Estimates for ideal, clean interfaces

At the ML-predicted r2SCAN+rVV10 level, P4/mmm MnPt(110) on Fm-3m HfO2(110) (remark: this method failed a lab check: work of separation) shows an interface separation energy of 1.75 J/m2. At the ML-predicted r2SCAN+rVV10 level, P4/nmm CuMnAs(001) on Pm-3m VTc(110) shows an interface separation energy of 4.14 J/m2.